# Output of a DFT surrogate for possibly hypothetical materials (not simulated directly)

[ML-r2SCAN+rVV10] Nb3W2Ge3C(132) in C2/m: workfunction = 4.48 eV
[ML-r2SCAN+rVV10] CuAu(101) on Li-ended LiAlO2(101) (γ-LiAlO2 structure) (remark: this method failed a lab check): work of separation = 0.64 J/m²
[ML-r2SCAN+rVV10] VGaTe3 homobilayer (remark: this method failed a lab check): work of separation = 0.283 J/m²
[ML-r2SCAN] a-Ge0.92Ti0.08Ox (remark: a learned potential made the glass): formation energy per atom = -2.17 eV/atom
[an ML model of the study of adsorption in HSE06+D4 (starting from r2SCAN's structures)] IrGe(10-10) in P63/mmc: H* adsorption energy ΔE_ads (hybrid DFT, HSE06+D4) = -0.67 eV
[ML-r2SCAN] Cu3Ag4 in I4/mmm: estimated energy gap = 0.00 eV
[ML-r2SCAN+rVV10] ScPSe4 in P-1: estimated energy gap = 1.30 eV
[ML-HSE06] Ca2CuMoO6 in C222: high-frequency dielectric constant = 4.48
[ML-r2SCAN] Sr3TeO6 in Pa-3: static dielectric constant = 11.1
[ML-r2SCAN] Sr6Ta2N in R-3m: plasma energy = 2.17 eV
[ML-HSE06] ScSb3Te6 in C2/c: estimated energy gap = 0.95 eV
[ML-r2SCAN] O-doped Pt at 900 K: Gibbs free energy of grain boundary segregation = -0.46 eV
[ML-r2SCAN] SrAgSn2 in P21/m, (11-1) surface: workfunction = 3.65 eV
[ML-r2SCAN] InRuNiSb in F-43m: plasma energy = 4.57 eV
[ML-r2SCAN] a-Al0.58Mg0.26Si0.16O1.45 (remark: a learned potential made the glass): estimated band gap including tail states = 4.03 eV
[ML-DD-RSH-CAM] InGa3O6 in P-1, Tm on the In site (remark: further charges may be stable; 4f levels left out): trap level Et − Ev (+1/0) = 1.41 eV
[ML-HSE06 with spin–orbit coupling] InAs/In0.1875Al0.8125As0.6875Sb0.3125 heterostructure, pseudomorphic on GaSb(110) (remark: this method failed a lab check): ΔEv (InAs relative to In0.1875Al0.8125As0.6875Sb0.3125) = -0.05 eV
[ML-r2SCAN] PtIrO4 in P2/m: formation enthalpy = -0.73 eV/atom
[ML-r2SCAN+rVV10 with HSE06 band edges] CuAu(101) on a WO3(001) (monoclinic tungsten trioxide type) substrate: ΦBn = 0.32 eV
[ML-r2SCAN] MgS in Fm-3m, (100) surface, from the bulk band edges: ionization potential = 5.61 eV
[ML-r2SCAN with HSE06 band edges] interface between CuSe2 and AlP(001) (remark: this method failed a lab check): ΦBn = 0.84 eV
[ML-r2SCAN] Co14Tc3Ni2Rh in P21/m: bulk modulus B0 = 226 GPa
[ML-r2SCAN+rVV10 with HSE06 band edges] monolayer ZrNCl/Nb(110) interface (remark: this method failed a lab check): ΦBn = -0.15 eV
[ML-r2SCAN+rVV10] tetragonal BaHI(001)/monoclinic NbSe3(10-1) interface (remark: this method failed a lab check): work of separation = 0.23 J/m²